Estimated by a model fitted to DFT

Pt3Sn (111) on top of HfSiO4 (101) (zircon structure); ML-predicted r²SCAN+rVV10 (remark: this method failed a lab check: a work of adhesion's change between two substrates); work of separation: 1.31 J/m²
hexagonal SrPd5 (0001)/cubic ZrO2 (111) interface; ML-predicted r²SCAN+rVV10 (remark: this method failed a lab check: work of separation); work of separation: 1.29 J/m²
D019 Ti3Al (10-10)/cubic VN (100) interface; ML-predicted r²SCAN+rVV10; work of separation: 3.68 J/m²
MAX-phase Zr2InN (10-10)/cubic BeS (110) interface; ML-predicted r²SCAN+rVV10 (remark: this method failed a lab check: work of separation); work of separation: 0.85 J/m²
Ibam Na3AgO2(001) on Pnma BaI2(100); ML-predicted r²SCAN+rVV10; work of separation: 0.33 J/m²
anosovite-type Ta3N5 (001)/t-HfO2 (001) interface; ML-predicted r²SCAN+rVV10; work of separation: 1.61 J/m²
P21/m TaSe3(10-2) on P63/m Nb3Se4(10-10); ML-predicted r²SCAN+rVV10; work of separation: 1.36 J/m²
cubic HfW2 (100)/orthorhombic Bi2GeO5 (110) interface; ML-predicted r²SCAN+rVV10 (remark: this method failed a lab check: work of separation); work of separation: 3.5 J/m²
Fm-3m Co(111) on Pm-3m CsAu(110); ML-predicted r²SCAN+rVV10 (remark: this method failed a lab check: work of separation); work of separation: 1.23 J/m²
tetragonal TiAl (101)/orthorhombic BiNbO4 (100) interface; ML-predicted r²SCAN+rVV10 (remark: this method failed a lab check: work of separation); work of separation: 2.63 J/m²
cubic LaTe (100)/cubic OsSi (100) interface; ML-predicted r²SCAN+rVV10 (remark: this method failed a lab check: work of separation); work of separation: 2.96 J/m²
F-43m GaP(110) on Pnma BaBr2(101); ML-predicted r²SCAN+rVV10; work of separation: 0.47 J/m²
B1 ThSe (100)/SiC (100) [F-43m] interface; ML-predicted r²SCAN+rVV10 (remark: this method failed a lab check: work of separation); work of separation: 3.9 J/m²
P6/mmm SrAg5(0001) on P63/mmc La(0001); ML-predicted r²SCAN+rVV10; work of separation: 2 J/m²
K (110) on top of SrO-terminated SrTiO3 (001) (cubic perovskite structure); ML-predicted r²SCAN+rVV10 (remark: this method failed a lab check: a work of adhesion's change between two substrates); work of separation: 0.25 J/m²
NaCl-type InTe (111)/trigonal Ag2BaS2 (0001) interface; ML-predicted r²SCAN+rVV10 (remark: this method failed a lab check: work of separation); work of separation: 0.78 J/m²